Approximate values from a learned model for known or invented materials:

## Ba3Sn2PtO9 (barium tin platinum oxide) (#166)
ML-HSE results
estimated smallest valence-to-conduction band separation at the same k-point: 2.62 eV